# A fitted model's guesses for real and hypothetical materials (not first-principles results)

With an ML model of the study of a defect (r²SCAN, against HSE06's band edges), we obtain for a H interstitial defect (H$_\text{i}$) in Hf1 O4 Ti1 (space group No. 2) (remark: further charges may be stable) an E$_{f}$(defect) at E$_{F}$ = (E$_{V}$ + E$_{C}$)/2 for the most favorable chemical potentials of 0.21 eV.